1. cubic GaAs(110)/rhombohedral Bi(0001) stack: ML-r²SCAN+rVV10 (remark: this method failed a lab check) work of separation 0.37 J/m²
2. cubic BaS(100)/cubic Dy2O3(110) stack: ML-r²SCAN+rVV10 (remark: this method failed a lab check) work of separation 0.77 J/m²
3. cubic ZnS(111)A/cubic BeS(110) stack: ML-r²SCAN+rVV10 (remark: this method failed a lab check) work of separation 0.56 J/m²
4. cubic Al(111)/triclinic Mg2V2O7(001) stack: ML-r²SCAN+rVV10 (remark: this method failed a lab check) work of separation 1.03 J/m²
5. P-3m1 Co2AlSi2(01-11) on P4/nmm Ba2OTe(001): ML-r²SCAN+rVV10 (remark: this method failed a lab check) work of separation 0.66 J/m²
6. Fm-3m CaF2(111) on R-3m RbNdS2(10-14): ML-r²SCAN+rVV10 (remark: this method failed a lab check) work of separation 0.49 J/m²
7. hexagonal La(0001)/cubic GaN(110) stack: ML-r²SCAN+rVV10 (remark: this method failed a lab check) work of separation 2.71 J/m²
8. rhombohedral Ti5Al2C3(0001)/orthorhombic Mo2C(010) stack: ML-r²SCAN+rVV10 (remark: this method failed a lab check) work of separation 5.04 J/m²
9. cubic In2O3(100)/orthorhombic Sr2Sn(001) stack: ML-r²SCAN+rVV10 (remark: this method failed a lab check) work of separation 2.46 J/m²
10. cubic YNi2(111)/rhombohedral Sr3V2O8(0001) stack: ML-r²SCAN+rVV10 (remark: this method failed a lab check) work of separation 1.84 J/m²
11. rhombohedral Cs2O(10-14)/tetragonal CoSn2(101) stack, fit 4: ML-r²SCAN+rVV10 (remark: this method failed a lab check) work of separation 0.78 J/m²
12. cubic K2S(110)/cubic Cu2O(110) stack: ML-r²SCAN+rVV10 (remark: this method failed a lab check) work of separation 1.33 J/m²
13. cubic PtAl(110)/GaSe(0001) (P63/mmc) stack, fit 2: ML-r²SCAN+rVV10 (remark: this method failed a lab check) work of separation 0.49 J/m²
14. R3c BiAlO3(11-20) on P-3m1 Ba3MgNb2O9(01-11): ML-r²SCAN+rVV10 (remark: this method failed a lab check) work of separation 1.95 J/m²
15. cubic K(100)/cubic ZrO2(111) stack: ML-r²SCAN+rVV10 (remark: this method failed a lab check) work of separation 0.35 J/m²
16. hexagonal WC(10-10)/hexagonal MoTe2(0001) stack, fit 2: ML-r²SCAN+rVV10 (remark: this method failed a lab check) work of separation 0.50 J/m²